Machine-learning estimates, not calculations

crystal & space group & system & functional & remark & result \\
\hline
CaF2 & Fm-3m & K on Ca's site next to interstitial Co & ML-HSE06 hybrid DFT & shallow levels aren't counted & transition level above valence band (-1/-2) 8.78 eV \\
zircon-type ZrSiO$_{4}$ & - & pair made of a Ni interstitial defect and Sn replacing Si ($\mathrm{Ni_{i}}$–$\mathrm{Sn_{Si}}$) & estimated HSE06 hybrid DFT & shallow levels aren't counted & transition level above valence band (+1/0) 3.37 eV \\
baddeleyite (ZrO$_{2}$) & - & pair made of Mo replacing Zr and Ge replacing Zr ($\mathrm{Mo_{Zr}}$–$\mathrm{Ge_{Zr}}$) & ML-estimated HSE06 hybrid DFT & shallow levels aren't counted & transition level above valence band (0/-2) 3.72 eV \\
alpha-quartz GeO$_{2}$ & - & pair made of a N interstitial defect and C replacing Ge ($\mathrm{N_{i}}$–$\mathrm{C_{Ge}}$) & estimated HSE06 hybrid DFT & - & binding energy (positive if they attract) (C_Ge(0) + N_i(0) → C_Ge–N_i(0)) 1.52 eV \\
cubic InP & F-43m, no. 216 & pair made of Ti replacing In and Ca replacing In ($\mathrm{Ti_{In}}$–$\mathrm{Ca_{In}}$) & surrogate HSE06 hybrid DFT & - & binding energy (positive if they attract) (Ca_In(-1) + Ti_In(0) → Ca_In–Ti_In(-1)) 0.07 eV \\
tetragonal SrTiO$_{3}$ & - & pair made of Y replacing Ti and Hf replacing Ti ($\mathrm{Y_{Ti}}$–$\mathrm{Hf_{Ti}}$) & surrogate HSE06 hybrid DFT & - & binding energy (positive if they attract) (Hf_Ti(0) + Y_Ti(-1) → Hf_Ti–Y_Ti(-1)) -0.19 eV \\
β-Ga2O3 & C2/m & Ca on Ga's site next to Mg on Ga's site & ML-predicted HSE06 hybrid DFT & - & binding energy (positive if they attract) (Fermi level at the conduction band's bottom) -0.47 eV \\
h-BN & P63/mmc & Cu on B's site next to interstitial vanadium (V, which isn't a vacancy) & ML-HSE06 hybrid DFT & shallow levels aren't counted & transition level above valence band (0/-1) 3.06 eV \\
diamond cubic Si & Fd-3m, no. 227 & pair made of a Mn interstitial defect and substitutional As ($\mathrm{Mn_{i}}$–$\mathrm{As_{Si}}$) & surrogate HSE06 hybrid DFT & shallow levels aren't counted & transition level above valence band (+2/+1) 0.58 eV \\
HfZrO$_{4}$ & Pc, no. 7 & pair made of a Mn interstitial defect and Y replacing Zr ($\mathrm{Mn_{i}}$–$\mathrm{Y_{Zr}}$), ordered alloy phase & ML-estimated HSE06 hybrid DFT & shallow levels aren't counted & transition level above valence band (+1/0) 2.97 eV \\
baddeleyite-type HfO$_{2}$ & - & pair made of a Fe interstitial defect and Al replacing Hf ($\mathrm{Fe_{i}}$–$\mathrm{Al_{Hf}}$) & estimated HSE06 hybrid DFT & - & binding energy (positive if they attract) (Al_Hf(-1) + Fe_i(+3) → Al_Hf–Fe_i(+2)) 1.91 eV \\
4H-SiC & - & pair made of a H interstitial defect and Cu replacing C ($\mathrm{H_{i}}$–$\mathrm{Cu_{C}}$) & ML-predicted HSE06 hybrid DFT & shallow levels aren't counted & transition level above valence band (-1/-2) 2.35 eV \\
alpha-quartz SiO2 & P3221 & C on Si's site next to interstitial Li & surrogate HSE06 hybrid DFT & shallow levels aren't counted & transition level above valence band (+1/0) 5.77 eV \\
hexagonal La2O3 & P-3m1 & Mn on La's site next to Te on O's site & ML-estimated HSE06 hybrid DFT & - & binding energy (positive if they attract) (between neutral defects) 1.62 eV \\
theta-Al$_{2}$O$_{3}$ & - & pair made of Nb replacing Al and Ga replacing Al ($\mathrm{Nb_{Al}}$–$\mathrm{Ga_{Al}}$) & ML-estimated HSE06 hybrid DFT & - & binding energy (positive if they attract) (between neutral defects) 0.07 eV \\
bixbyite In$_{2}$O$_{3}$ & - & pair made of Ca replacing In and Br replacing O ($\mathrm{Ca_{In}}$–$\mathrm{Br_{O}}$) & ML-predicted HSE06 hybrid DFT & - & binding energy (positive if they attract) (between neutral defects) 2.61 eV \\
cubic Sc2O3 & Ia-3 & Cl on O's site next to a vacancy of Sc & estimated HSE06 hybrid DFT & - & binding energy (positive if they attract) (Fermi level at the conduction band's bottom) 1.7 eV \\
wurtzite GaN & P6$_{3}$mc, no. 186 & pair made of Ta replacing Ga and Ba replacing Ga ($\mathrm{Ta_{Ga}}$–$\mathrm{Ba_{Ga}}$) & ML-estimated HSE06 hybrid DFT & - & binding energy (positive if they attract) (Ba_Ga(-1) + Ta_Ga(+2) → Ba_Ga–Ta_Ga(+1)) 1.19 eV \\
rhombohedral perovskite LaAlO$_{3}$ & - & pair made of Zr replacing La and Sr replacing Al ($\mathrm{Zr_{La}}$–$\mathrm{Sr_{Al}}$) & surrogate HSE06 hybrid DFT & shallow levels aren't counted & transition level above valence band (+1/0) 0.74 eV \\
cubic BAs & - & pair made of a Li interstitial defect and Si replacing B ($\mathrm{Li_{i}}$–$\mathrm{Si_{B}}$) & ML-predicted HSE06 hybrid DFT & - & binding energy (positive if they attract) (Fermi level at the conduction band's bottom) 0.08 eV \\
wurtzite AlN & P63mc & Si on Al's site next to interstitial Mn & surrogate HSE06 hybrid DFT & shallow levels aren't counted & transition level above valence band (+1/0) 4.81 eV \\
β-Si$_{3}$N$_{4}$ & P6$_{3}$/m, no. 176 & pair made of Ga replacing Si and Al replacing Si ($\mathrm{Ga_{Si}}$–$\mathrm{Al_{Si}}$) & ML-estimated HSE06 hybrid DFT & - & binding energy (positive if they attract) (Al_Si(0) + Ga_Si(-1) → Al_Si–Ga_Si(-1)) 0.2 eV \\
anatase TiO2 & I41/amd & In on Ti's site next to Ni on Ti's site & surrogate HSE06 hybrid DFT & - & binding energy (positive if they attract) (In_Ti(+1) + Ni_Ti(0) → In_Ti–Ni_Ti(+1)) 0.5 eV \\
MgO & Fm-3m & vacancy of Mg next to a vacancy of Mg & ML-HSE06 hybrid DFT & shallow levels aren't counted & transition level above valence band (-2/-3) 2.05 eV \\
sphalerite-type CdTe & - & pair made of Re replacing Cd and Fe replacing Cd ($\mathrm{Re_{Cd}}$–$\mathrm{Fe_{Cd}}$) & ML-estimated HSE06 hybrid DFT & - & binding energy (positive if they attract) (between neutral defects) -0.14 eV \\
zinc-blende GaP & F-43m, no. 216 & pair made of a Ga monovacancy and Mg replacing Ga ($\mathrm{V_{Ga}}$–$\mathrm{Mg_{Ga}}$) & estimated HSE06 hybrid DFT & - & binding energy (positive if they attract) (between neutral defects) 1.03 eV \\
cubic GaAs & - & pair made of Zn replacing Ga and Mn replacing Ga ($\mathrm{Zn_{Ga}}$–$\mathrm{Mn_{Ga}}$) & ML-HSE06 hybrid DFT & shallow levels aren't counted & transition level below conduction band (0/-1) 0.99 eV \\
C & Fd-3m, no. 227 & pair made of substitutional Sn and substitutional Pd ($\mathrm{Sn_{C}}$–$\mathrm{Pd_{C}}$) & ML-HSE06 hybrid DFT & shallow levels aren't counted & transition level below conduction band (-1/-2) 0.97 eV \\
tungstenite (WS$_{2}$) & P6$_{3}$/mmc, no. 194 & pair made of a Li interstitial defect and Si replacing W ($\mathrm{Li_{i}}$–$\mathrm{Si_{W}}$) & ML-HSE06 hybrid DFT & - & binding energy (positive if they attract) (Si_W(-1) + Li_i(+1) → Si_W–Li_i(0)) 0.69 eV \\
wurtzite ZnO & - & $\mathrm{In_{i}}$ diffusion, q = +3 & ML-estimated HSE06 hybrid DFT & - & migration barrier 1.12 eV \\
wurtzite BeO & P63mc & Cd on Be's site next to In on Be's site & ML-HSE06 hybrid DFT & shallow levels aren't counted & transition level above valence band (-1/-3) 8.78 eV \\